| formula | space group | method | result |
|---|---|---|---|
| (100) PtGaSi surface | P4/nmm, tetragonal | ML-r2SCAN meta-GGA | ΔE_ads(CO) at the r²SCAN level -0.8 eV |
| (0001) Ti3OCu surface | R-3, rhombohedral | ML-r2SCAN meta-GGA | fluorine adsorption energy calculated with the r²SCAN functional -2.8 eV |
| (100) Be8Ni5Sb2Pd5 surface | P4/mmm, tetragonal | an ML model of the study of adsorption in HSE06 (starting from r2SCAN's structures) | energy of adsorption of HCOO from the Heyd–Scuseria–Ernzerhof (HSE06) functional -2.4 eV |
| (11-21) Mn2S surface | P-62m, hexagonal | ML-r2SCAN meta-GGA | chlorine adsorption energy calculated with the r²SCAN functional -1.8 eV |
| (31-2) Y2Au4Zn surface | C2/m, monoclinic | ML-RPBE | DFT-RPBE CO adsorption energy -0.6 eV |
| (121) EuAl2As2 surface | P2_1/c, monoclinic | an ML model of the study of adsorption in HSE06 (starting from r2SCAN's structures) | energy of adsorption of CO from the Heyd–Scuseria–Ernzerhof (HSE06) functional -0.6 eV |
| (010) AlTi2Ge surface | Cmcm, orthorhombic | ML-RPBE | DFT (RPBE) adsorption energy for H* 0.0 eV |
| (10-10) HfTi2N3 surface | P6_3/mmc, hexagonal | an ML model of the study of adsorption in HSE06 (starting from r2SCAN's structures) | E_ads(H) from HSE06 -1.0 eV |
| (401) CsKTiSe3 surface | C2/m, monoclinic | an ML model of the study of adsorption in HSE06+D4 (starting from r2SCAN+rVV10's structures) | CO adsorption energy (HSE06+D4) -0.3 eV |
| (11-20) Ba2CuGa surface | R3m, rhombohedral | ML-r2SCAN meta-GGA | ΔE_ads(NH3) at the r²SCAN level -0.7 eV |
| (111) CuCo4GaSe8 surface | F-43m, cubic | ML-RPBE | DFT-RPBE OH adsorption energy 0.2 eV |
| (001) TiMn3Al3Ge9Ru8 surface | Cccm, orthorhombic | ML-RPBE | DFT (RPBE) adsorption energy for O* -0.1 eV |